Calculated results with some random noise added

approximate HSE06 predicts that an Al–vacancy defect pair (AlHf–VO) in monoclinic hafnium dioxide (P21/c) (remark: at or just beyond a band edge in HSE06) has a (3-/2-) thermodynamic transition level above the valence band edge of 5.82 eV.